Machine-learning estimates, not calculations

Task: estimate the surrogate HSE06 result for the B_C-Li_i pair in 4H-SiC.
Answer: binding energy for B_C(-1) + Li_i(+1) → B_C–Li_i(0) 1.03 eV